* B1 Co1 O5 Ta1 (C2/c, No. 15): ML-r2SCAN+U mh 6.9 mₑ
* Ba2 Br2 Ge1 O2 (I4/mmm, No. 139): ML-DFT-r2SCAN mh 0.46 mₑ
* Ag1 F8 K2 (C2/m, No. 12): ML-DFT-r2SCAN mh 10.2 mₑ
* Ba3GeS4 (P4/mmm): ML-r2SCAN+rVV10 mh 0.54 mₑ
* SrCa3Cu8O16 (P2/c): ML-DFT-r2SCAN mh 6.9 mₑ
* Sc(C₄O₄)(OH)·3H₂O (P1̄, No. 2): ML-r2SCAN+rVV10 mh 7.1 mₑ
* Na3 O12 Pt1 Se4 (Pc, No. 7): ML-r2SCAN+rVV10 mh 11.5 mₑ
* Li1 Lu1 S2 (R3̄m, No. 166): ML-r2SCAN+rVV10 mh 0.89 mₑ
* Al1 B2 Bi7 O18 Ru1 (P4₂nm, No. 102): ML-DFT-r2SCAN mh 4.1 mₑ
* Ag1 Mg31 O32 (P4/mmm, No. 123): ML-DFT-r2SCAN mh 9.5 mₑ
* RbAg2H5I10 (Cmm2): ML-r2SCAN+rVV10 mh 1.34 mₑ
* Ca2 O6 Ta1 W1 (P2₁/m, No. 11): ML-r2SCAN+U mh 3.6 mₑ